Machine-learning estimates, not calculations

## tetragonal O₃SrTi (#140), As–Si complex (AsO–SiTi)
ML-HSE06 results
pairing energy (As_O⁺¹ + Si_Ti⁰ -> (As_O–Si_Ti)⁺¹, positive means attraction): 0.57 eV

## OZn, Pt hopping between interstitial positions, charge state +2
ML-predicted HSE06 results
migration barrier: 1.23 eV

## GaN, F–Sr complex (FN–SrGa)
ML-HSE06 results
pairing energy (F_N⁰ + Sr_Ga⁻¹ -> (F_N–Sr_Ga)⁻¹, positive means attraction): 1.27 eV

## Si, vacancy-assisted diffusion of substitutional Pd on Si sites, charge state -1
estimated r2SCAN results
migration barrier: 1.17 eV

## monoclinic HfO₂, Sr–Ni complex (Sr_Hf–Niᵢ)
estimated HSE06 results
remark: shallow levels aren't counted
charge-state transition level (-1/-2) referenced to the VBM: 3.76 eV

## InP, Ni hopping between interstitial positions, charge state +2
ML-estimated r2SCAN results
migration barrier: 0.99 eV

## Al2O3 (C2/m), Sb migration by the interstitial mechanism, θ-phase, charge +3
ML-predicted HSE06 results
migration barrier: 1.45 eV

## AlAs, Ta–Na complex (Ta_Al–Naᵢ)
estimated HSE06 results
remark: shallow levels aren't counted
charge-state transition level (+2/+1) referenced to the VBM: 0.92 eV